Estimated by a model fitted to DFT

β-Ga2O3, B on Ga's site next to La on Ga's site
functional: ML-HSE06
remark: shallow levels aren't counted
location of ε(+2/+1) above the valence band edge: 0.34 eV

α-Al2O3, one Nb atom in place of a host Al atom paired with Sr at a site normally held by Al at nearest-neighbour distance
functional: ML-estimated HSE06
remark: shallow levels aren't counted
+1/0 charge-state transition energy above the VBM: 4.31 eV

monoclinic HfO2 (P21/c), nearest-neighbor pair of a Re_Hf substitution and B on the Hf site
functional: ML-estimated HSE06
remark: shallow levels aren't counted
ε(+2/+1) above the valence band maximum: 2.3 eV

quartz (SiO2) (P3221), nearest-neighbor pair of zinc on the silicon site and carbon at an oxygen site
functional: ML-HSE06
remark: shallow levels aren't counted
E(0/-1) − E_VBM: 4.32 eV